Machine-learning estimates, not calculations

At the estimated r²SCAN+rVV10 level, Pmn21 WTe2(001) on Pm-3m Ni3Ge(110) shows a W_sep of 1.67 J/m2.
At the estimated r²SCAN+rVV10 level, NiMnSb (100) (F-43m) with an ErMg (100) (Pm-3m) overlayer shows a W_sep of 3.2 J/m2.
At the estimated r²SCAN+rVV10 level, CuInSe2 (101) (I-42d) with an Ag2ZnSnS4 (103) (I-42m) overlayer shows a W_sep of 0.68 J/m2.
According to estimated r²SCAN+rVV10, CuAlO2 (01-12) (R-3m) with a CuAlTe2 (110) (I-42d) overlayer has a W_sep of 0.77 J/m2.
At the estimated r²SCAN+rVV10 level, PbTiO3 (100) (P4mm) with an YZn (100) (Pm-3m) overlayer (remark: this method failed a lab check: work of separation) shows a W_sep of 2.69 J/m2.
According to estimated r²SCAN+rVV10, RbSmO2 (0001) (R-3m) with a NiF2 (100) (P4_2/mnm) overlayer has a W_sep of 0.31 J/m2.
At the estimated r²SCAN+rVV10 level, Pt2Si3 (0001) (P6_3/mmc) with a SrTl (110) (Pm-3m) overlayer shows a W_sep of 2 J/m2.
According to estimated r²SCAN+rVV10, Bi2OS2 (001) (P4/nmm) with a TaS2 (0001) (P6_3/mmc) overlayer (remark: this method failed a lab check: work of separation) has a W_sep of 0.42 J/m2.